Properties predicted by machine learning for materials that may not exist (not first-principles results):

When amorphous copper-silicon-nitrogen-hydrogen (13 at.% Cu, 50 at.% Si, 19 at.% N and 18 at.% H, mass density 2.254 g cm⁻³) is calculated with ML-r²SCAN+rVV10 (remark: a learned potential made the glass), the Young's modulus is 106 GPa.